Estimates for ideal, clean interfaces

We ran surrogate r2SCAN+rVV10 on an orthorhombic V2B3(010)/trigonal Sb2Te(0001) junction and found that its work of separation is 2.2 J/m².
We ran surrogate r2SCAN+rVV10 on an orthorhombic CuSe2(001)/orthorhombic TiB(101) junction and found that its work of separation is 4.2 J/m².
When a rhombohedral HgIn(10-14)/tetragonal MoO2(101) junction is calculated with surrogate r2SCAN+rVV10, the work of separation is 1.2 J/m².
When a cubic Ir(110)/cubic Cu15Si4(110) junction is calculated with surrogate r2SCAN+rVV10, the work of separation is 4.8 J/m².
When P4/mmm NbIr(101) on R-3m B(10-11) is calculated with surrogate r2SCAN+rVV10 (remark: this method failed a lab check: work of separation), the work of separation is 4.4 J/m².
When a trigonal Ta2N(0001)/tetragonal MgH2(101) junction is calculated with surrogate r2SCAN+rVV10 (remark: this method failed a lab check: work of separation), the work of separation is 2.8 J/m².
We ran surrogate r2SCAN+rVV10 on Fm-3m Co2MnGa(110) on Pm-3m LaMg(111) and found that its work of separation is 2.6 J/m².
We ran surrogate r2SCAN+rVV10 on Ag(001) on Si-ended RuSi(111) (caesium chloride structure) (remark: this method has passed no lab check, and failed one on pairs that react) and found that its work of separation is 2.3 J/m².